| Crystal | Symmetry | Theory | Mean electron mass [m_e] |
|---|---|---|---|
| MgInMoF₆ | Imma | ML-r²SCAN+U | 1.05 |
| AsVF₆ | Fm-3m | ML-r²SCAN+U | 8.6 |
| LiCa3TaZnN3F5 | Pbca | ML-DFT (r2SCAN) | 1.38 |
| AgHg2BiSe4 | I-42m | ML-r²SCAN+rVV10 | 0.136 |
| CuCr₃O₈ | C2/m | ML-r²SCAN+U | 3.0 |
| Tl₃CeBr₆ | P2₁/c | ML-r²SCAN+U+rVV10 | 34 |
| SrNdO2Cl | P4mm | ML-r²SCAN+rVV10 | 0.49 |
| CaMnAs₄O₈ | P1 | ML-r²SCAN+U | 1.93 |
| C10H8Br2Ga2Pd | C2/c | ML-r²SCAN+rVV10 | 4.0 |
| ZnCo₃In₈Se₁₆ | P-4m2 | ML-r²SCAN+U | 0.156 |
| bismuth iodide | P6₃/m | ML-r²SCAN+rVV10 | 0.74 |
| BaCa₂S₃ | P-3m1 | ML-r²SCAN+rVV10 | 0.46 |
| sodium trifluorozincate | Cmcm | ML-DFT (r2SCAN) | 0.51 |
| Be2ZnHg3Se6 | C2/m | ML-r²SCAN+rVV10 | 0.141 |
| KAgCoBr4 | P21/m | ML-r²SCAN+U+rVV10 | 17.4 |
| FeCrTeO₆ | P4₂nm | ML-r²SCAN+rVV10 | 4.6 |
| Sr2CaZnTe4 | C2/m | ML-r²SCAN+rVV10 | 0.39 |
| Gd6AmNpBr8O8 | Amm2 | ML-r²SCAN+rVV10 | 13.5 |
| Ca2BiRhO6 | P21/c | ML-DFT (r2SCAN) | 1.17 |
| Be₂Fe₃O₈ | P-1 | ML-r²SCAN+U | 2.9 |
| MnGaBrCl₄ | C2/m | ML-r²SCAN+U | 0.63 |
| CuBO₂ | Pbcn | ML-DFT (r2SCAN) | 0.85 |
| Cs₂CoSn₂Se₄ | Fmmm | ML-r²SCAN+rVV10 | 1.66 |
| MgV₄Zn₉O₂₀ | I4/mmm | ML-DFT (r2SCAN) | 3.8 |
| In₂IrRhCl₁₂ | Pbcn | ML-r²SCAN+rVV10 | 5.5 |
| C₈H₃Cl₃V₂O₂ | P-1 | ML-r²SCAN+rVV10 | 15.6 |
| CdAg₂F₄ | C2/c | ML-DFT (r2SCAN) | 0.44 |
| KCr(AsO4)F | Pna21 | ML-r²SCAN+U | 2.8 |
| Mg₃(VO₄)₂ | I-4 | ML-DFT (r2SCAN) | 9.7 |
| YWAu₂Se₄O₁₉ | C2/m | ML-DFT (r2SCAN) | 4.4 |
| KRbMn₂In₂Br₈ | P-1 | ML-r²SCAN+U+rVV10 | 1.49 |
| CuInAs₂Se₆ | P-31c | ML-r²SCAN+rVV10 | 0.173 |